GeMo6Si4 (space group No. 139)
functional: ML-r²SCAN
zero point energy: 46 meV/atom

AsInOPb4 (space group No. 107)
functional: ML-r²SCAN+rVV10
zero point energy: 20 meV/atom

AgBi4InSe8 (space group No. 31)
functional: ML-r²SCAN
zero point energy: 19 meV/atom

Ba2S5ZnZr (space group No. 36)
functional: ML-r²SCAN
zero point energy: 33 meV/atom

Ca6Hf2N6O (space group No. 148)
functional: ML-r²SCAN
zero point energy: 57 meV/atom

BMn3O5 (space group No. 55)
functional: ML-r²SCAN+U
zero point energy: 79 meV/atom

ScRuSbO6 (space group P42nm)
functional: ML-r²SCAN
zero point energy: 74 meV/atom

Br2Cs2I4Pt (space group No. 139)
functional: ML-r²SCAN+rVV10
zero point energy: 16 meV/atom

In6Cu3Sn3As4P8 (space group P21/c)
functional: ML-r²SCAN+rVV10
zero point energy: 34 meV/atom

Ba2La2O12Te2Zn (space group No. 148)
functional: ML-r²SCAN
zero point energy: 59 meV/atom

LaO6TaTi (space group No. 149)
functional: ML-r²SCAN
zero point energy: 65 meV/atom

O7Ti2Tl2 (space group No. 12)
functional: ML-r²SCAN
zero point energy: 63 meV/atom

AgCl5Yb2 (space group No. 15)
functional: ML-r²SCAN
zero point energy: 23 meV/atom

ZrFe4Si8 (space group I4/mmm)
functional: ML-r²SCAN
zero point energy: 55 meV/atom

Bi2Ca2MgO6 (space group No. 12)
functional: ML-r²SCAN
zero point energy: 53 meV/atom

Ac2AgS (space group No. 156)
functional: ML-r²SCAN
zero point energy: 20 meV/atom